Neural-network predictions

KNbO₃/KTa₀.₅Nb₀.₅O₃ on NaTa₀.₂₅Sb₀.₇₅O₃(001) by an ML model of a dielectric-dependent hybrid with spin–orbit coupling (remark: this method failed a lab check) -> valence-band edge of KNbO₃ above that of KTa₀.₅Nb₀.₅O₃ 0.1 eV
β-(Al₀.₇₅In₀.₂₅)₂O₃/β-Ga₂O₃ on β-Al₀.₅In₀.₅GaO₃(2̄01) by an ML model of a dielectric-dependent hybrid with spin–orbit coupling (remark: this method failed a lab check) -> valence-band edge of β-Al₁.₅In₀.₅O₃ above that of β-Ga₂O₃ -0.2 eV
PbHf₀.₇₅Ti₀.₂₅O₃/PbZrO₃ on PrScO₃(001) by an ML model of a dielectric-dependent hybrid with spin–orbit coupling (remark: this method failed a lab check) -> valence-band edge of PbHf₀.₇₅Ti₀.₂₅O₃ above that of PbZrO₃ 0.0 eV
AgNbO₃/KTa₀.₅Nb₀.₅O₃ on KTaO₃(001) by an ML model of a dielectric-dependent hybrid with spin–orbit coupling (remark: this method failed a lab check) -> valence-band edge of AgNbO₃ above that of KTa₀.₅Nb₀.₅O₃ 0.8 eV
β-Al0.5In0.5GaO3/β-Al1.25In0.5Ga0.25O3 on β-In0.25Ga1.75O3(010) by an ML model of a dielectric-dependent hybrid with spin–orbit coupling (remark: this method failed a lab check) -> valence-band edge of β-Al₀.₅In₀.₅GaO₃ above that of β-Al₁.₂₅In₀.₅Ga₀.₂₅O₃ 0.3 eV
Ba₀.₅Sr₀.₅Hf₀.₅Sn₀.₅O₃/SrHfO₃ on SrTiO₃(001) by an ML model of a dielectric-dependent hybrid with spin–orbit coupling (remark: this method failed a lab check) -> valence-band edge of Ba₀.₅Sr₀.₅Hf₀.₅Sn₀.₅O₃ above that of SrHfO₃ -0.2 eV
β-Al₀.₇₅In₀.₂₅GaO₃/β-AlGaO₃ on β-Al₁.₂₅Ga₀.₇₅O₃(010) by an ML model of a dielectric-dependent hybrid with spin–orbit coupling (remark: this method failed a lab check) -> valence-band edge of β-Al₀.₇₅In₀.₂₅GaO₃ above that of β-AlGaO₃ 0.1 eV
β-(Al₀.₁₂₅Ga₀.₈₇₅)₂O₃/β-Al₀.₅In₀.₅GaO₃ on β-AlIn₀.₅Ga₀.₅O₃(2̄01) by an ML model of a dielectric-dependent hybrid with spin–orbit coupling (remark: this method failed a lab check) -> valence-band edge of β-Al₀.₂₅Ga₁.₇₅O₃ above that of β-Al₀.₅In₀.₅GaO₃ -0.3 eV
β-Al₁.₂₅In₀.₅Ga₀.₂₅O₃/β-Al₁.₂₅In₀.₂₅Ga₀.₅O₃ on β-Ga₂O₃(001) by an ML model of a dielectric-dependent hybrid with spin–orbit coupling (remark: this method failed a lab check) -> valence-band edge of β-Al₁.₂₅In₀.₅Ga₀.₂₅O₃ above that of β-Al₁.₂₅In₀.₂₅Ga₀.₅O₃ 0.1 eV
SrHf₀.₂₅Ti₀.₇₅O₃/KTa₀.₇₅Nb₀.₂₅O₃ on GdScO₃(001) by an ML model of a dielectric-dependent hybrid with spin–orbit coupling (remark: this method failed a lab check) -> valence-band edge of SrHf₀.₂₅Ti₀.₇₅O₃ above that of KTa₀.₇₅Nb₀.₂₅O₃ 0.2 eV
Ba₀.₅Sr₀.₅Hf₀.₂₅Ti₀.₇₅O₃/SrGeO₃ on K₀.₅Ag₀.₅NbO₃(001) by an ML model of a dielectric-dependent hybrid with spin–orbit coupling (remark: this method failed a lab check) -> valence-band edge of Ba₀.₅Sr₀.₅Hf₀.₂₅Ti₀.₇₅O₃ above that of SrGeO₃ -0.1 eV
β-(Al₀.₆₂₅Ga₀.₃₇₅)₂O₃/β-(Al₀.₇₅In₀.₂₅)₂O₃ on β-Al₁.₂₅In₀.₂₅Ga₀.₅O₃(001) by an ML model of a dielectric-dependent hybrid with spin–orbit coupling (remark: this method failed a lab check) -> valence-band edge of β-Al₁.₂₅Ga₀.₇₅O₃ above that of β-Al₁.₅In₀.₅O₃ 0.0 eV
K₀.₅Ag₀.₅TaO₃/SrSn₀.₅Ti₀.₅O₃ on Ca₀.₅Pb₀.₅HfO₃(001) by an ML model of a dielectric-dependent hybrid with spin–orbit coupling (remark: this method failed a lab check) -> valence-band edge of K₀.₅Ag₀.₅TaO₃ above that of SrSn₀.₅Ti₀.₅O₃ 0.4 eV
KTa₀.₂₅Sb₀.₇₅O₃/Ca₀.₅Pb₀.₅Sn₀.₂₅Ti₀.₇₅O₃ on GdScO₃(001) by an ML model of a dielectric-dependent hybrid with spin–orbit coupling (remark: this method failed a lab check) -> valence-band edge of KTa₀.₂₅Sb₀.₇₅O₃ above that of Ca₀.₅Pb₀.₅Sn₀.₂₅Ti₀.₇₅O₃ -1.7 eV
KTaO₃/LaScO₃ on LaGaO₃(001) by an ML model of a dielectric-dependent hybrid with spin–orbit coupling (remark: this method failed a lab check) -> valence-band edge of KTaO₃ above that of LaScO₃ -0.3 eV
AgNbO₃/LaScO₃ on BaSn₀.₅Ge₀.₅O₃(001) by an ML model of a dielectric-dependent hybrid with spin–orbit coupling (remark: this method failed a lab check) -> valence-band edge of AgNbO₃ above that of LaScO₃ 0.8 eV
SrSn₀.₂₅Ti₀.₇₅O₃/CaHfO₃ on SrTiO₃(001) by an ML model of a dielectric-dependent hybrid with spin–orbit coupling (remark: this method failed a lab check) -> valence-band edge of SrSn₀.₂₅Ti₀.₇₅O₃ above that of CaHfO₃ 0.4 eV
β-Al₁.₂₅In₀.₂₅Ga₀.₅O₃/β-(Al₀.₂₅Ga₀.₇₅)₂O₃ on β-Al₁.₂₅In₀.₅Ga₀.₂₅O₃(2̄01) by an ML model of a dielectric-dependent hybrid with spin–orbit coupling (remark: this method failed a lab check) -> valence-band edge of β-Al₁.₂₅In₀.₂₅Ga₀.₅O₃ above that of β-Al₀.₅Ga₁.₅O₃ -0.1 eV
BaTiO3/BaTi0.25Ge0.75O3 on BaSn0.5Ge0.5O3(001) by an ML model of a dielectric-dependent hybrid with spin–orbit coupling (remark: this method failed a lab check) -> valence-band edge of BaTiO₃ above that of BaTi₀.₂₅Ge₀.₇₅O₃ 0.1 eV
β-AlIn₀.₂₅Ga₀.₇₅O₃/β-AlGaO₃ on β-AlIn₀.₂₅Ga₀.₇₅O₃(2̄01) by an ML model of a dielectric-dependent hybrid with spin–orbit coupling (remark: this method failed a lab check) -> valence-band edge of β-AlIn₀.₂₅Ga₀.₇₅O₃ above that of β-AlGaO₃ 0.2 eV
PbSn0.25Ti0.75O3/BiScO3 on SrTiO3(001) by an ML model of a dielectric-dependent hybrid with spin–orbit coupling (remark: this method failed a lab check) -> valence-band edge of PbSn₀.₂₅Ti₀.₇₅O₃ above that of BiScO₃ 0.0 eV
Ca₀.₅Pb₀.₅HfO₃/PbSnO₃ on PbTiO₃(001) by an ML model of a dielectric-dependent hybrid with spin–orbit coupling (remark: this method failed a lab check) -> valence-band edge of Ca₀.₅Pb₀.₅HfO₃ above that of PbSnO₃ 0.6 eV
BaHf0.5Ge0.5O3/PbHfO3 on PbHf0.75Sn0.25O3(001) by an ML model of a dielectric-dependent hybrid with spin–orbit coupling (remark: this method failed a lab check) -> valence-band edge of BaHf₀.₅Ge₀.₅O₃ above that of PbHfO₃ -1.1 eV
β-Al₀.₂₅In₀.₂₅Ga₁.₅O₃/β-Al₁.₂₅In₀.₅Ga₀.₂₅O₃ on β-Al₀.₂₅Ga₁.₇₅O₃(001) by an ML model of a dielectric-dependent hybrid with spin–orbit coupling (remark: this method failed a lab check) -> valence-band edge of β-Al₀.₂₅In₀.₂₅Ga₁.₅O₃ above that of β-Al₁.₂₅In₀.₅Ga₀.₂₅O₃ 0.1 eV